Calculated results with some random noise added

Formula & Space group & Case & Method & Remark & Result \\
\hline
C-type Y$_2$O$_3$ & - & vacancy on the O sublattice complexed with an interstitial H atom (V$_{\mathrm{O}}$–H$_{\mathrm{i}}$) & approximate HSE06 & - & pairing energy ((V$_{\mathrm{O}}$-H$_{\mathrm{i}}$)$^{•••}$ formed from V$_{\mathrm{O}}^{••}$ + H$_{\mathrm{i}}^{•}$, positive means attraction) -0.55 eV \\
4H-SiC & P6$_3$mc & Ti-for-Si substitution complexed with an interstitial O atom (Ti$_{\mathrm{Si}}$–O$_{\mathrm{i}}$) & approximate HSE06 & - & pairing energy (neutral defects, positive means attraction) 0.96 eV \\
monoclinic HfO$_2$ & P2$_1$/c & Lu-for-Hf substitution complexed with a Sc-for-Hf substitution (LuHf–ScHf) & approximate HSE06 & - & (0/2−) thermodynamic transition level above the valence band edge 1.45 eV \\
wurtzite AlN & P63mc & Ge on Al's site next to a vacancy of Al & approximate HSE06 & v_Al can rearrange into a lower defect & pairing energy ((Ge$_{\mathrm{Al}}$-V$_{\mathrm{Al}}$)′ formed from Ge$_{\mathrm{Al}}^{•}$ + V$_{\mathrm{Al}}$′′, positive means attraction) 0.83 eV \\